Task: estimate the ML-r2SCAN+rVV10 result for Al2PbGe2O8 (space group No. 147).
Answer: mh* 5.2 mₑ

Task: estimate the ML-r2SCAN+rVV10 and PBEsol result for Ga3Sr2Te3I8 (space group No. 160).
Answer: electronic dielectric constant 5.46

Q: What does ML-r2SCAN+rVV10 give for the (0001) surface of Cu2Pa3Gd3BaKTe16 (space group No. 187)?
A: The surface energy per unit area is 0.28 J/m^2.

Q: What does ML-r2SCAN+rVV10 give for the (110) surface of Rb2MgCl4 (space group I4/mmm)?
A: The surface energy per unit area is 0.30 J/m^2.